Estimated by a model fitted to DFT

crystal & method & W$_{sep}$ [J m⁻²] \\
\hline
KSmS$_2$ (10$\bar{1}$1) [R$\bar{3}$m] on top of NaLuS$_2$ (10$\bar{1}$4) [R$\bar{3}$m] & ML-r²SCAN+rVV10 & 0.46 \\